These calculated values have been blurred a little, so none is exact.

We report the approximate r2SCAN+rVV10 with HSE06 band edges valence band step from the top layer to the bottom layer for GeH on BiTeI (remark: unreliable, as it has next to no gap; this method failed a lab check: barrier for holes) as -1.1 eV.
The value we adopt for the approximate r2SCAN+rVV10 with HSE06 band edges valence band step from the top layer to the bottom layer of WTeSe/tungsten diselenide bilayer (remark: this method failed a lab check: barrier for holes) is about -0.21 eV.
The entry for ZrSSe/palladium diselenide bilayer (remark: this method failed a lab check: barrier for holes) records the approximate r2SCAN+rVV10 with HSE06 band edges valence band step from the top layer to the bottom layer as -0.33 eV.
Approximate r2SCAN+rVV10 with HSE06 band edges predicts the valence band step from the top layer to the bottom layer for MoxW1−xTe2 (x = 0.25)/PtTeSe bilayer (remark: this method failed a lab check: barrier for holes) to be -0.49 eV.
Within the approximate r2SCAN+rVV10 with HSE06 band edges approximation, the valence band step from the top layer to the bottom layer for Cu2WS4 on GaGeTe (remark: this method failed a lab check: barrier for holes) takes the value about 0.67 eV.
